Surrogate-model predictions

formula, case, theory, association energy for (K(Si)–vanadium(i))^+ from K(Si)^- + vanadium(i)^2+ (energy released on pairing) [eV]
4H-silicon carbide, vanadium at an interstitial site complexed with a potassium-on-silicon substitution, ML-HSE, 3.04